Machine-learning estimates (not simulated directly):

Calculations on amorphous B₇₇Nb₂₃ with ML-DFT (r2SCAN) (remark: a learned potential made the glass; the modulus is about 15% above a fully relaxed glass's) yield a Young's modulus of 268 GPa.

Calculations on potassium zinc tin selenide (K₂ZnSnSe₄) in P4/nbm, No. 125 with ML-DFT (r2SCAN) yield a high-frequency dielectric constant ε_∞ of 5.1.

Calculations on LaYNiPd intermetallic in Amm2, No. 38 with ML-DFT (r2SCAN) yield an estimated electronic band gap of 0.0 eV.

With ML-DFT (r2SCAN), we obtain for calcium palladium hafnium sulfide (Ca₂₃PdHf₄S₃₂) in Cmmm, No. 65 a shear modulus μ of 36 GPa.